Estimated by a model fitted to DFT

Formula & Symmetry & Case & Theory & Result \\
\hline
Al2O3 & - & K_Al-V_Al pair in the -5 charge state, θ-phase & ML-HSE06 & activation energy for migration 2.82 eV \\
zinc-blende GaAs & - & C_int in the -2 charge state & ML-predicted r2SCAN & migration energy 1.03 eV \\
SnO2 & P42/mnm & Te interstitial with charge +6, rutile & ML-estimated r2SCAN & migration barrier 1.97 eV \\
Co & P63/mmc & Be_Co + V_Co complex, hcp & ML-estimated r2SCAN & kinetic barrier to long-range diffusion 0.7 eV \\
rhombohedral YOF & - & Br in interstitial configuration carrying total charge +1 & ML-estimated r2SCAN & diffusion barrier 1.1 eV \\
ZnSe & - & substitutional P on the Zn sublattice diffusing with a Zn vacancy, q = -1, zinc-blende & estimated r2SCAN & migration enthalpy 2.03 eV \\
ZnTe & - & Ru in interstitial configuration in the +1 charge state, zinc-blende & ML-predicted r2SCAN & migration barrier 0.79 eV \\
MgO & - & Sb_Mg–V_Mg pair in the -1 charge state, rock-salt & ML-r2SCAN & diffusion barrier 2.78 eV \\
BN & P63/mmc & 0 state of Cr interstitial, hexagonal & surrogate r2SCAN & kinetic barrier to long-range diffusion 0.22 eV \\
HfO2 & - & Se on interstitial sites with charge -2, monoclinic & ML-predicted HSE06 & migration energy 1.86 eV \\
rutile germanium(IV) oxide & - & interstitial vanadium diffusion, net charge +5 & surrogate r²SCAN & migration barrier 0.94 eV \\
Ge & Fd-3m & interstitial Fe diffusion, diamond-cubic, charge +3 & ML-estimated r2SCAN & migration energy 0.62 eV \\
BeO & P63mc & migration of interstitial W, wurtzite, charge +2 & surrogate r2SCAN & activation energy for migration 2.01 eV \\
garnet Y3Al5O12 & - & interstitial B atom carrying total charge -1 & ML-estimated r2SCAN & hopping barrier for long-range diffusion 1.32 eV \\
SiGe, ordered as zinc blende (the real alloy is random) & - & interstitial Mn atoms, q = +2 & surrogate r2SCAN & long-range migration barrier 0.73 eV \\
SiC & - & Zn on the C site paired with a C vacancy with charge -4, 4H & ML-predicted r2SCAN & long-range migration barrier 4.08 eV \\
Cu & - & C on Cu moving with a neighbouring V_Cu, fcc & ML-r2SCAN & rate-limiting migration barrier 1.01 eV \\
C & - & vacancy-assisted Ru on C sites (with V_C) in charge state +1, diamond-cubic & surrogate HSE06 & diffusion barrier 8.55 eV \\
TiO2 & - & W interstitial, q = +3, rutile & surrogate r2SCAN & migration barrier 1.82 eV \\
AlAs & F-43m & O_int in the -2 charge state, zinc-blende & estimated r2SCAN & hopping barrier for long-range diffusion 1.93 eV \\
GaP & F-43m & 0 state of vacancy-mediated C_P (V_P partner), zinc-blende & estimated HSE06 & migration barrier 2.8 eV \\
ZnO & P63mc & Fe(i) with charge +3, wurtzite & surrogate r2SCAN & diffusion barrier 0.85 eV \\
Sc2O3 & Ia-3 & Hf migration by the vacancy mechanism, bixbyite, on Sc's site, paired with a vacancy of Sc, charge -2 & ML-estimated r2SCAN & diffusion barrier 3.29 eV \\
HfZrO4 & Pc & Fe migration by the interstitial mechanism, ordered ferroelectric, charge +1 & estimated r2SCAN & migration barrier 1.95 eV \\